AuSiZn (space group C2/m) by ML-r2SCAN → interband ε2 (0.75 eV) 21.8
Sc$_{4}$NiZn$_{2}$Ga (space group R-3m) by ML-r2SCAN → elastic constant (C44) 42.8 GPa